According to ML-DFT-HSE06, substitutional Sn on the Ga site in hexagonal GaN (space group P6$_3$mc, no. 186) (remark: further charges may be stable) has an E(+1/0) - E$_{VBM}$ of 3.20 eV. According to ML-r²SCAN with HSE06 band edges, substitutional Ga on the Cd site in rhombohedral Cd$_4$ZnTe$_2$Se$_3$ (space group R3m, no. 160) (remark: further charges may be stable) has an E(+1/0) - E$_{VBM}$ of 1.09 eV. At the ML-DFT-HSE06 level, Cs on Cd's site in CsCd2AsTe (space group P4/mmm) (remark: further charges may be stable) shows an E(+1/0) - E$_{VBM}$ of 0.34 eV. According to ML-r²SCAN with HSE06 band edges, La on Ba's site in Ba3ZnNb2O9 (space group P-3m1) (remark: further charges may be stable) has an E(+1/0) - E$_{VBM}$ of 4.03 eV. At the ML-r²SCAN with HSE06 band edges level, an O interstitial in rhombohedral NpOBr (space group R-3m, no. 166) (remark: further charges may be stable) shows an E(+1/0) - E$_{VBM}$ of 0.38 eV. According to ML-r²SCAN+rVV10 with HSE06 band edges, substitutional N on the S site in orthorhombic Sc$_2$HfS$_5$ (space group Cmcm, no. 63) (remark: further charges may be stable) has an E(+1/0) - E$_{VBM}$ of 0.13 eV. According to ML-r²SCAN with HSE06 band edges, a vacant N site in orthorhombic Mg$_2$GaVN$_4$ (space group Pmn2$_1$, no. 31) (remark: further charges may be stable) has an E(+1/0) - E$_{VBM}$ of 2.37 eV. According to ML-DFT-HSE06, a Li interstitial in orthorhombic LiCaP (space group Pnma, no. 62) (remark: further charges may be stable) has an E(+1/0) - E$_{VBM}$ of 1.70 eV. According to ML-DD-RSH-CAM, Pm on Hg's site in Hg2CdS3 (space group C2) (remark: further charges may be stable; 4f levels left out) has an E(+1/0) - E$_{VBM}$ of 2.29 eV. According to ML-r²SCAN with HSE06 band edges, substitutional F on the O site in monoclinic NaErO$_2$ (space group C2/c, no. 15) (remark: further charges may be stable; 4f levels left out) has an E(+1/0) - E$_{VBM}$ of 5.66 eV. At the ML-r²SCAN+rVV10 with HSE06 band edges level, a Ra interstitial in monoclinic RaCr$_2$O$_4$ (space group C2/m, no. 12) (remark: further charges may be stable) shows an E(+1/0) - E$_{VBM}$ of 3.57 eV. At the ML-DFT-HSE06 level, substitutional Hf on the Al site in rhombohedral Al$_2$O$_3$ (space group R-3c, no. 167) (remark: further charges may be stable) shows an E(+1/0) - E$_{VBM}$ of 6.98 eV. At the ML-r²SCAN with HSE06 band edges level, substitutional Sm on the Cu site in hexagonal CuAlO$_2$ (space group P6$_3$/mmc, no. 194) (remark: further charges may be stable; 4f levels left out) shows an E(+1/0) - E$_{VBM}$ of 2.94 eV. According to ML-DFT-HSE06, a Tl interstitial in monoclinic Tl$_3$PuS$_3$ (space group P2$_1$/m, no. 11) (remark: further charges may be stable) has an E(+1/0) - E$_{VBM}$ of 1.20 eV. At the ML-DD-RSH-CAM level, Al on the P site in orthorhombic InAl$_2$P$_3$ (space group Pmm2, no. 25) (remark: further charges may be stable) shows an E(+1/0) - E$_{VBM}$ of 1.04 eV. According to ML-DFT-HSE06, Nb on Zr's site in Ca2ZrTiSi2O10 (space group P-1) (remark: further charges may be stable) has an E(+1/0) - E$_{VBM}$ of 3.95 eV.